- AlReO5 (space group P-43m): ML-r2SCAN+U shifted to the HSE06 gap Abbe value 22.4
- C15H11Br2VN3 (space group C2/c): ML-r2SCAN+rVV10 shifted to the HSE06 gap Abbe value 17.2
- CsInSnS4 (space group P212121): ML-r2SCAN+rVV10 shifted to the HSE06 gap Abbe value 15.0
- ordered K2LiMg0.5Zn1.5Cl7 (space group P21/c): ML-r2SCAN+rVV10 shifted to the HSE06 gap Abbe value 47.4
- Na3AsO3S (space group R3c): ML-r2SCAN shifted to the HSE06 gap Abbe value 31.7
- SrB2Se4 (space group R-3): ML-r2SCAN+rVV10 shifted to the HSE06 gap Abbe value 11.0
- Li2CoSiS4 (space group P2/c): ML-r2SCAN shifted to the HSE06 gap Abbe value 18.0
- LaTlGaBO6 (space group R-3): ML-r2SCAN shifted to the HSE06 gap Abbe value 24.6
- CsZnPO4 (space group Pnma): ML-r2SCAN shifted to the HSE06 gap Abbe value 69
- Np3O7F (space group Amm2): ML-r2SCAN+U shifted to the HSE06 gap Abbe value 16.2
- Ni2HfGeO6 (space group R3): ML-r2SCAN+U shifted to the HSE06 gap Abbe value 38.7
- C20H18OS (space group P-1): ML-r2SCAN+rVV10 shifted to the HSE06 gap Abbe value 12.3
- Mo5H9Cl3O2 (space group P21/m): ML-r2SCAN+rVV10 shifted to the HSE06 gap Abbe value 10.6
- Ni(BF4)2 (space group R-3m): ML-r2SCAN shifted to the HSE06 gap Abbe value 107
- Ca5CdO6 (space group C2/m): ML-r2SCAN shifted to the HSE06 gap Abbe value 37.4
- RbNa2ScF6 (space group C2): ML-r2SCAN+rVV10 shifted to the HSE06 gap Abbe value 91